Estimates, from a fitted model

For each compound: ML-estimated κ_L [W/(m K)]; ML-estimated formation enthalpy [eV/atom]
Ca$_2$Mg$_3$Ru is 3.02 -0.11
La$_{0.8811}$Pr$_{0.0089}$Fe$_4$Sb$_{12.02}$ is 1.49 -0.22
AuSnZr is 4.32 -0.61
GeSe$_4$Tl$_2$Zn is 0.473 -0.49
Ni$_3$Ru is 16.9 0.05
Ce0.9La0.1Ge0.7Sb2 (P4/nmm) is 1.46 -0.78
Ce$_{0.8}$La$_{0.2}$Ni$_{1.712}$As$_2$ is 3.20 -0.9
Co22.23Ta0.77B6 is 4.79 -0.19
Eu0.96Fe4As0.01Sb11.93 is 1.67 -0.21
RuPdCs6 is 0.54 0.05
MgEu2Sb2 is 0.88 -1.1
S3SbSi is 2.00 -0.55
EuCd1.97Hg0.03Sb2 is 1.24 -0.59
Cu$_{0.01}$Bi$_2$S$_{2.55}$Te$_{0.45}$ is 0.79 -0.29
Er2SnS5 is 1.84 -1.6
EuSiRh3 is 5.5 -0.79